Q: What does ML-HSE06+SOC give for the InAlP (In fraction 0.375)–In0.4375Ga0.5625As0.8125P0.1875 heterointerface, (001) orientation, at the in-plane lattice constant of GaAs (remark: this method failed a lab check)?
A: The VBM of In0.375Al0.625P relative to In0.4375Ga0.5625As0.8125P0.1875 is -0.9 eV.

Q: What does ML-HSE06+SOC give for the InAlP (In fraction 0.625)–ZnMgSe (Zn fraction 0.125) heterointerface, (001) orientation, at the in-plane lattice constant of GaSb (remark: this method failed a lab check)?
A: The VBM of In0.625Al0.375P relative to Zn0.125Mg0.875Se is 1.2 eV.

Q: What does ML-HSE06+SOC give for the InAsP (P fraction 0.875)–In0.9375Al0.0625As0.5Sb0.5 heterointerface, (001) orientation, at the in-plane lattice constant of GaAs (remark: this method failed a lab check)?
A: The VBM of InAs0.125P0.875 relative to In0.9375Al0.0625As0.5Sb0.5 is -1.1 eV.

Q: What does ML-HSE06+SOC give for the In0.0625Al0.125Ga0.8125As–InAlAs (In fraction 0.75) heterointerface, (001) orientation, at the in-plane lattice constant of InP (remark: this method failed a lab check)?
A: The VBM of In0.0625Al0.125Ga0.8125As relative to In0.75Al0.25As is 0.1 eV.

Q: What does ML-HSE06+SOC give for the InAs–In0.0625Ga0.9375As0.3125Sb0.6875 heterointerface, (001) orientation, at the in-plane lattice constant of Al0.375Ga0.625Sb (remark: this method failed a lab check)?
A: The VBM of InAs relative to In0.0625Ga0.9375As0.3125Sb0.6875 is -0.5 eV.

Q: What does ML-HSE06+SOC give for the Hg0.0625Cd0.375Mg0.5625S–ZnMgS (Zn fraction 0.5625) heterointerface, (001) orientation, at the in-plane lattice constant of Cd0.4375Mg0.5625S (remark: this method failed a lab check)?
A: The VBM of Hg0.0625Cd0.375Mg0.5625S relative to Zn0.5625Mg0.4375S is -0.2 eV.

Task: estimate the ML-HSE06+SOC result for In0.8125Al0.1875P/Si0.4375Ge0.5625 on GaAs(110) (remark: this method failed a lab check).
Answer: VBM of In0.8125Al0.1875P relative to Si0.4375Ge0.5625 -0.6 eV

Task: estimate the ML-HSE06+SOC result for the AlAsSb (Sb fraction 0.375)–Cd0.6875Mg0.3125S0.875Se0.125 heterointerface, (001) orientation, at the in-plane lattice constant of GaAs (remark: this method failed a lab check).
Answer: VBM of AlAs0.625Sb0.375 relative to Cd0.6875Mg0.3125S0.875Se0.125 1.8 eV

Task: estimate the ML-HSE06+SOC result for the InGaP (In fraction 0.5)–AlAsSb (Sb fraction 0.1875) heterointerface, (001) orientation, at the in-plane lattice constant of GaAs (remark: this method failed a lab check).
Answer: VBM of In0.5Ga0.5P relative to AlAs0.8125Sb0.1875 -0.3 eV

Task: estimate the ML-HSE06+SOC result for the GaAsP (P fraction 0.625)–GaAs heterointerface, (001) orientation, at the in-plane lattice constant of GaSb (remark: this method failed a lab check).
Answer: VBM of GaAs0.375P0.625 relative to GaAs -0.1 eV

Q: What does ML-HSE06+SOC give for Al0.125Ga0.875As0.9375P0.0625/In0.75Al0.25As0.75Sb0.25 on GaSb(110) (remark: this method failed a lab check)?
A: The VBM of Al0.125Ga0.875As0.9375P0.0625 relative to In0.75Al0.25As0.75Sb0.25 is 0.1 eV.

Task: estimate the ML-HSE06+SOC result for the In0.5Ga0.5As0.875P0.125–Al0.25Ga0.75P0.1875Sb0.8125 heterointerface, (001) orientation, at the in-plane lattice constant of InP (remark: this method failed a lab check).
Answer: VBM of In0.5Ga0.5As0.875P0.125 relative to Al0.25Ga0.75P0.1875Sb0.8125 -0.5 eV

Q: What does ML-HSE06+SOC give for the InAsSb (Sb fraction 0.5)–GaSb heterointerface, (001) orientation, at the in-plane lattice constant of In0.875Al0.125Sb (remark: this method failed a lab check)?
A: The VBM of InAs0.5Sb0.5 relative to GaSb is -0.3 eV.

Task: estimate the ML-HSE06+SOC result for the In0.0625Al0.4375Ga0.5N–AlGaN (Al fraction 0.5) heterointerface, (10−10) orientation, at the in-plane lattice constant of In0.25Ga0.75N (remark: this method failed a lab check).
Answer: VBM of In0.0625Al0.4375Ga0.5N relative to Al0.5Ga0.5N 0.0 eV

Task: estimate the ML-HSE06+SOC result for the ZnSe–GaAs0.625P0.1875Sb0.1875 heterointerface, (110) orientation, at the in-plane lattice constant of Ge (remark: this method failed a lab check).
Answer: VBM of ZnSe relative to GaAs0.625P0.1875Sb0.1875 -1.2 eV

Task: estimate the ML-HSE06+SOC result for the In0.75Ga0.25As0.1875P0.8125–GaAsSb (Sb fraction 0.875) heterointerface, (001) orientation, at the in-plane lattice constant of GaSb (remark: this method failed a lab check).
Answer: VBM of In0.75Ga0.25As0.1875P0.8125 relative to GaAs0.125Sb0.875 -0.6 eV

Task: estimate the ML-HSE06+SOC result for the Al0.4375Ga0.5625As0.625P0.375–GaAsP (P fraction 0.125) heterointerface, (110) orientation, at the in-plane lattice constant of Al0.125Ga0.875As (remark: this method failed a lab check).
Answer: VBM of Al0.4375Ga0.5625As0.625P0.375 relative to GaAs0.875P0.125 -0.3 eV

Q: What does ML-HSE06+SOC give for the MgSTe (Te fraction 0.25)–GaAsSb (Sb fraction 0.6875) heterointerface, (001) orientation, at the in-plane lattice constant of InAs (remark: this method failed a lab check)?
A: The VBM of MgS0.75Te0.25 relative to GaAs0.3125Sb0.6875 is -1.7 eV.

Q: What does ML-HSE06+SOC give for the Ge–Zn0.375Mg0.625S0.5Se0.3125Te0.1875 heterointerface, (001) orientation, at the in-plane lattice constant of Si0.28125Ge0.71875 (remark: this method failed a lab check)?
A: The VBM of Ge relative to Zn0.375Mg0.625S0.5Se0.3125Te0.1875 is 1.7 eV.

Q: What does ML-HSE06+SOC give for In0.3125Ga0.6875As0.75Sb0.25/In0.125Al0.6875Ga0.1875As0.625Sb0.375 on GaSb(001) (remark: this method failed a lab check)?
A: The VBM of In0.3125Ga0.6875As0.75Sb0.25 relative to In0.125Al0.6875Ga0.1875As0.625Sb0.375 is 0.2 eV.

Q: What does ML-HSE06+SOC give for the Zn0.5Mg0.5Se0.75Te0.25–InGaP (In fraction 0.4375) heterointerface, (001) orientation, at the in-plane lattice constant of Zn0.5Mg0.5Se (remark: this method failed a lab check)?
A: The VBM of Zn0.5Mg0.5Se0.75Te0.25 relative to In0.4375Ga0.5625P is -0.4 eV.

Q: What does ML-HSE06+SOC give for the GaAs0.6875P0.25Sb0.0625–InAlP (In fraction 0.5) heterointerface, (110) orientation, at the in-plane lattice constant of InP (remark: this method failed a lab check)?
A: The VBM of GaAs0.6875P0.25Sb0.0625 relative to In0.5Al0.5P is 0.7 eV.

Q: What does ML-HSE06+SOC give for ZnO/Mg0.1875Zn0.8125O on Cd0.25Zn0.75O(10−10) (remark: this method failed a lab check)?
A: The VBM of ZnO relative to Mg0.1875Zn0.8125O is 0.1 eV.

Task: estimate the ML-HSE06+SOC result for the In0.1875Al0.125Ga0.6875As0.375P0.625–GaAsSb (Sb fraction 0.1875) heterointerface, (001) orientation, at the in-plane lattice constant of GaAs (remark: this method failed a lab check).
Answer: VBM of In0.1875Al0.125Ga0.6875As0.375P0.625 relative to GaAs0.8125Sb0.1875 -0.6 eV